Predictions of a model fitted to DFT for known or invented materials (not calculations).

ordered Sr₀.₅Ca₀.₅Te in P2₁/m | ML-r2SCAN+rVV10 (remark: without LO-TO splitting) | highest-frequency Γ mode without LO–TO splitting: 191 cm^-1
SmPaO₄ in Fd3̄m | ML-DFT (r2SCAN) (remark: without LO-TO splitting) | highest-frequency Γ mode without LO–TO splitting: 622 cm^-1
La₆Ta₃Ga₃Sn₄Ir₃Rh₁₇ in I4̄m2 | ML-DFT (r2SCAN) (remark: without LO-TO splitting) | highest-frequency Γ mode without LO–TO splitting: 269 cm^-1
KRaFeO₃ in Cmce | ML-r2SCAN+U (remark: without LO-TO splitting) | highest-frequency Γ mode without LO–TO splitting: 726 cm^-1
Na₄Sc₅Bi₄Te₂Se₂ in R3m | ML-DFT (r2SCAN) (remark: without LO-TO splitting) | highest-frequency Γ mode without LO–TO splitting: 254 cm^-1
CsMoSbO₅ in P2₁/c | ML-DFT (r2SCAN) (remark: without LO-TO splitting) | highest-frequency Γ mode without LO–TO splitting: 949 cm^-1
LaGe in I4̄m2 | ML-DFT (r2SCAN) (remark: without LO-TO splitting) | highest-frequency Γ mode without LO–TO splitting: 174 cm^-1
CuAuBi2Se4 in I-42m | ML-DFT (r2SCAN) (remark: without LO-TO splitting) | highest-frequency Γ mode without LO–TO splitting: 188 cm^-1